formula  space group  method  remark  result
Mg6Sc2Cu7Si3  Cmmm  ML-DFT-r2SCAN  probably metallic, and in good metals electrons carry most of the heat  κ_min 1.11 W/mK
RuAl (110)/anti-CdI2-structured Ta2C (0001)  -  ML-r²SCAN+rVV10  -  separation between the metal and substrate slabs 2.29 Å
tetragonal C15H20O4S  I4122  ML-r²SCAN and r²SCAN+rVV10  -  αe 30.3 Å³ per formula unit
LaMg3 (111)/SiGe (110) junction  -  ML-r²SCAN+rVV10  -  shortest interatomic distance across the interface 2.67 Å